Surrogate-model predictions

compound & theory & remark & work of separation [J/m²] \\
\hline
pyrochlore Lu$_2$Sn$_2$O$_7$(110)/γ-Sr$_2$GeSe$_4$(100) interface & ML-predicted r2SCAN+rVV10 & - & 1.05 \\
Pnma Ir2Si(010) on I4/mmm MoSi2(101) & ML-predicted r2SCAN+rVV10 & - & 4.16 \\
Pm-3m LaZn(110) on P4/mmm FePd(001) & ML-predicted r2SCAN+rVV10 & - & 3 \\
Ca(001)/Mo$_2$N(001) interface & ML-predicted r2SCAN+rVV10 & this method has passed no lab check, and failed one on pairs that react & 1.76 \\
tetragonal YSi$_2$(101)/orthorhombic Sr$_3$As$_4$(010) interface & ML-predicted r2SCAN+rVV10 & this method failed a lab check: work of separation & 1.17 \\
α-Ti$_3$SiC$_2$(0001)/cubic SnTe(100) interface & ML-predicted r2SCAN+rVV10 & this method failed a lab check: work of separation & 3 \\
tetragonal Sn(110)/rhombohedral RbTmS$_2$(10$\bar{1}$4) interface & ML-predicted r2SCAN+rVV10 & this method failed a lab check: work of separation & 0.64 \\
orthorhombic Co$_2$Si(001)/cubic LaNi$_2$(100) interface & ML-predicted r2SCAN+rVV10 & - & 3.39 \\
α-Pt$_2$Si(100)/cubic ZnFe$_2$O$_4$(100) interface & ML-predicted r2SCAN+rVV10 & this method failed a lab check: work of separation & 1.9 \\
hexagonal AuSn(10$\bar{1}$1)/cubic InAs(100) interface & ML-predicted r2SCAN+rVV10 & this method failed a lab check: work of separation & 1.2 \\
marcasite-type CuSe$_2$(010)/cubic GaSb(100) interface & ML-predicted r2SCAN+rVV10 & this method failed a lab check: work of separation & 0.63 \\
P63/mmc Tb(0001) on P63/mmc Ti3SiC2(10-12) & ML-predicted r2SCAN+rVV10 & - & 3.34 \\
cubic YPd$_3$(111)/hexagonal CuS(0001) interface & ML-predicted r2SCAN+rVV10 & - & 2.13 \\
Pnma Ir3Si4(100) on Pmc21 AlInN2(100) [wurtzite (11-20)] & ML-predicted r2SCAN+rVV10 & this method failed a lab check: work of separation & 2.92 \\
Pm-3m TiIr3(100) on R-3 CaSnO3(10-14) & ML-predicted r2SCAN+rVV10 & this method failed a lab check: work of separation & 2.66 \\
C15 HfMo$_2$(100)/bcc Mo(111) interface & ML-predicted r2SCAN+rVV10 & - & 5.43 \\
Fm-3m VH2(110) on P63/mmc Co(0001) & ML-predicted r2SCAN+rVV10 & - & 3.58 \\
cubic Ir(100)/orthorhombic Sr$_3$GeO(010) interface & ML-predicted r2SCAN+rVV10 & this method failed a lab check: work of separation & 2.09 \\
Ia-3 Dy2O3(110) on R-3m CaCN2(01-12) & ML-predicted r2SCAN+rVV10 & - & 1.24 \\
cubic HfW$_2$(111)/γ′-Cu$_3$Al(100) interface & ML-predicted r2SCAN+rVV10 & - & 4.24 \\
cubic LaTe(100)/cubic LaCd(111) interface & ML-predicted r2SCAN+rVV10 & - & 1.21 \\
fcc Pt(100)/hexagonal Zr$_5$Al$_3$C(10$\bar{1}$0) interface & ML-predicted r2SCAN+rVV10 & - & 5.94 \\
D03 Fe$_3$Si(111)/Cu3Au-type PaIr$_3$(100) interface & ML-predicted r2SCAN+rVV10 & - & 5.11 \\
hexagonal Ti(10$\bar{1}$0)/trigonal Sc$_2$C(0001) interface & ML-predicted r2SCAN+rVV10 & - & 2.9 \\
L12 VRh$_3$(110)/zinc-blende AlSb(110) interface & ML-predicted r2SCAN+rVV10 & this method failed a lab check: work of separation & 2.94 \\
orthorhombic PtSi(011)/hexagonal WB$_2$(0001) interface & ML-predicted r2SCAN+rVV10 & - & 4.01 \\
hexagonal Ti$_5$Si$_3$(10$\bar{1}$0)/rhombohedral RbHoSe$_2$(10$\bar{1}$4) interface & ML-predicted r2SCAN+rVV10 & this method failed a lab check: work of separation & 1.47 \\
cubic LaRh$_2$(110)/cubic AlP(110) interface & ML-predicted r2SCAN+rVV10 & this method failed a lab check: work of separation & 2.3 \\
tetragonal Nb$_4$O$_5$(201)/rhombohedral RbLaO$_2$(0001) interface & ML-predicted r2SCAN+rVV10 & this method failed a lab check: work of separation & 0.34 \\
monoclinic SrBi$_2$O$_4$(100)/tetragonal CuInSe$_2$(101) interface & ML-predicted r2SCAN+rVV10 & - & 0.33 \\
tetragonal PdHg(101)/tetragonal Ta$_2$Ni(211) interface & ML-predicted r2SCAN+rVV10 & - & 3.41 \\
cubic CaO(100)/rhombohedral IrF$_3$(10$\bar{1}$1) interface & ML-predicted r2SCAN+rVV10 & - & 1.72 \\